Rough figures, taken from calculations and perturbed at random.

System: the Σ13(510) boundary of Mo with S segregated to the compact substitutional site; functional: approximate r²SCAN; segregation energy per defect: -2.46 eV.
The migration barrier for 3D diffusion that approximate r²SCAN assigns to interstitial arsenic (As_{i}) diffusion in rhombohedral TaLiO3 (5+ charge state) (remark: The lowest form's or the saddle's largest moves, in the smaller cell and then in HSE06, add up to over 0.8 Å, so HSE06's value is less sure) is about 3.44 eV.
Method: approximate r²SCAN; property: Q (diffusion); structure: V_{Co}-mediated Mn_{Co} diffusion in hcp Co; value: 2.1 eV.
Evaluating the energy change on segregation from the bulk for As for Si in plane 3 (site 3, with 4 Si as neighbours) at a contact of amorphous Y0.33Si0.67 on Si, sample 4 with approximate HSE06 with spin–orbit coupling (Ansatz) gives -0.78 eV.
The approximate HSE prediction for the E(0/-1) - E_VBM of a pair made of nitrogen substituting for oxygen and niobium substituting for hafnium in monoclinic HfO2 is about 3.84 eV.
System: a pair made of lutetium substituting for hafnium and tungsten substituting for hafnium in monoclinic HfO2; functional: approximate PBE0; binding energy of the complex (positive = bound) for (Lu_{Hf}–W_{Hf})^{-2} from Lu_{Hf}^{-1} + W_{Hf}^{-1}: about -0.16 eV.
For interstitial aluminum (Al_{i}) diffusion in hexagonal La2O3 (1+ charge state) (remark: The lowest form's or the saddle's largest moves, in the smaller cell and then in HSE06, add up to over 0.8 Å, so HSE06's value is less sure), approximate HSE gives the E_mig within the (0 0 1) plane as about 1.25 eV.
The approximate HSE E_CBM - E(+3/+1) for Hf on Si's site next to a vacancy of N in beta-Si3N4 (P63/m) is about 5.75 eV.
The approximate r²SCAN prediction for the upper limit of the migration energy for three-dimensional diffusion of interstitial sulfur (S_{i}) diffusion in GaN (neutral charge state) is about 1.5 eV.
Estimated rigid work of separation for an Al (110) contact to ML MoS2 (approximate r2SCAN+rVV10): 0.41 J/m2.
Property: binding energy of the complex (positive = bound) for neutral pair from neutral constituents; system: a pair made of fluorine substituting for oxygen and magnesium substituting for scandium in C-type Sc2O3; approximate HSE value: about 5.2 eV.
